Estimates, from a fitted model

For each compound: ML-estimated enthalpy of formation [eV/atom]; ML-estimated point of fusion [K]
Cr4V3H7O17: -1.9, 1200
Sn3La5: -0.79, 1900
GaSr: -0.45, 1100
NdFe0.69Co0.31O2.985: -2.8, 1900
Co4Nb2GdH3O12: -2.1, 1400
SnAl4O4: -2.3, 1500
AlAg3F6 (P21/c): -2.2, 880
KClO2F2: -1.1, 380
CsSr2F5 (P21/c): -3.9, 1400
Nd2P: -1.2, 2000